Estimates for ideal, clean interfaces

- Fd-3m YIr2(100) on C2/m CoGe(001): ML-estimated r²SCAN+rVV10 work of separation (WoS) 3.6 J/m2
- orthorhombic Pd2B (010) grown on hexagonal Nb2AlC (10-10): ML-estimated r²SCAN+rVV10 work of separation (WoS) 3.2 J/m2
- Fm-3m Au(111) on Fm-3m NbN(100): ML-estimated r²SCAN+rVV10 work of separation (WoS) 1.9 J/m2
- P63/mmc Tc(0001) on Pnma SrCaGe(001): ML-estimated r²SCAN+rVV10 (remark: this method failed a lab check: work of separation) work of separation (WoS) 2.1 J/m2
- orthorhombic Sc2Te3 (001) grown on Nowotny–Juza LiZnP (110): ML-estimated r²SCAN+rVV10 work of separation (WoS) 1 J/m2
- orthorhombic Nb2C (201) grown on orthorhombic Ca2Ge (100): ML-estimated r²SCAN+rVV10 (remark: this method failed a lab check: work of separation) work of separation (WoS) 1.8 J/m2
- MgCu2-type YNi2 (111) grown on hexagonal ScB2 (10-11): ML-estimated r²SCAN+rVV10 work of separation (WoS) 3.2 J/m2
- matlockite-type BaHBr (001) grown on trirutile MgSb2O6 (100): ML-estimated r²SCAN+rVV10 work of separation (WoS) 0.8 J/m2